Estimated by a model fitted to DFT

{"formula": "bixbyite yttrium oxide", "case": "Ca_Y–Mo_Y pair", "xc": "ML-predicted HSE06", "remark": "shallow levels aren't counted", "transition level below conduction band (+1/0) [eV]": 2.84}
{"formula": "alpha-alumina", "case": "W_Al–Co_i pair", "xc": "ML-predicted HSE06", "remark": "shallow levels aren't counted", "transition level above valence band (0/-1) [eV]": 6.57}